Neural-network predictions for possibly hypothetical materials (not first-principles results).

glassy La29.2Al9.6P4.8O28.8N27.6
functional: ML-r2SCAN+rVV10
remark: a learned potential made the glass
mass per unit volume: 5.57 g/cc

amorphous Fe60Hf21Y19 oxynitride with 48% N
functional: ML-r2SCAN+rVV10
remark: a learned potential made the glass
mass per unit volume: 6.56 g/cc